Estimates, from a fitted model

For each compound: ML-estimated static dielectric constant; ML-estimated Debye temperature θ_D [kelvins]; ML-estimated high-frequency dielectric constant
NaCrW2O8 | 17 422 4.64
LiGa2MoPO9 | 7.9 417 3.02
SrInO2Br | 13 274 3.77
YTiCl3 | 9 231 4.76
SrNi2As2S8 | 12 267 6.9
SnPtSe (Pca21) | 28 277 20.4
Zn2GeS4 | 9 317 5.4
ZnH2Cl2O | 5.9 238 2.65
Nb0.8Sb0.2O2F (Pm-3m) | 42 370 3.97
ScTiO3 | 16 583 4.55
CaNd3Br3O10 | 12 317 3.57
GdGeTaO6 | 22 441 4.27
Nd2SeTe2 | 20 210 9.9
NiBr (F-43m, #216) | 7.5 174 5.7
Zr3Sn2F16 | 16 296 2.82
Gd2Ir5O13 | 15 357 10.0
Mg4Mn2Zn2Ge5O18 | 8 484 3.04
Ca3LaNb3Bi6O21 | 61 336 5.4
YScMn3Se3S3 | 18 265 7.8
Eu3TaAs3Se | 15 207 9.9
Ba1.92Nd0.04Ce0.04Mg0.2Mn0.8Ge2O7 | 10 347 3.02
Ta0.6AgNb0.4O3 | 410 362 5.8
Lu2O2.7Te0.3 | 15 341 4.62
Ba0.91Ca0.09ZrO3 | 53 536 4.37
PbSn0.3Ti0.7O3 | 410 304 6.0
Ba0.06Hg1.94GeO4 (Fddd, #70) | 10 199 4.07
Sr2TbNbS6 | 29 295 7.4
LaLuTe3 | 20 186 9.9
InAgSb2Te5 | 60 148 22.2
selenium hexafluoride | 3.6 152 1.92
La0.96Y0.04NO4 | 10 340 3.20
Cs2GeTeO6 | 8 263 2.96